# Neural-network predictions for materials that may not exist (not first-principles results)

Sc2Mn3Cd2Te5O18 (space group P-1) by ML-r2SCAN+U → theoretical density 5.41 g/cm^3